Estimates for ideal, clean interfaces

* Pbam Ru5Si3(110) on Pm-3m HfIr3(100): ML-r2SCAN+rVV10 ideal work of separation (W_sep) 5 J/m²
* body-centered tetragonal In(001) on top of cubic CoSi2(111): ML-r2SCAN+rVV10 ideal work of separation (W_sep) 1.79 J/m²
* Fe(110) on TiSi(001) (FeB structure): ML-r2SCAN+rVV10 (remark: this method has passed no lab check, and failed one on pairs that react) separation work 3.95 J/m²
* fcc Cu(100) on top of orthorhombic ScSi(010): ML-r2SCAN+rVV10 ideal work of separation (W_sep) 2.49 J/m²
* orthorhombic Ru4Si3(001) on top of fluorite-type PtIn2(111): ML-r2SCAN+rVV10 ideal work of separation (W_sep) 2.55 J/m²
* P21/c Pb2O3(10-1) on Fm-3m NaCl(100): ML-r2SCAN+rVV10 ideal work of separation (W_sep) 0.38 J/m²
* 4H-CdBr2(0001) on top of orthorhombic SrGd2O4(001): ML-r2SCAN+rVV10 ideal work of separation (W_sep) 0.26 J/m²
* hexagonal Zr5Al3C(10-11) on top of rhombohedral KPrS2(10-14): ML-r2SCAN+rVV10 (remark: this method failed a lab check: work of separation) ideal work of separation (W_sep) 1.28 J/m²
* B2 TiRe(100) on top of orthorhombic SrSi6N8(110): ML-r2SCAN+rVV10 (remark: this method failed a lab check: work of separation) ideal work of separation (W_sep) 4.22 J/m²
* tetragonal TaP(101) on top of rhombohedral Ti5Al2C3(0001): ML-r2SCAN+rVV10 ideal work of separation (W_sep) 4.27 J/m²
* hexagonal LaSeF(10-12) on top of rhombohedral KSmS2(0001): ML-r2SCAN+rVV10 ideal work of separation (W_sep) 0.39 J/m²
* monoclinic TaTe2(20-1) on top of trigonal GeO2(01-11): ML-r2SCAN+rVV10 (remark: this method failed a lab check: work of separation) ideal work of separation (W_sep) 0.67 J/m²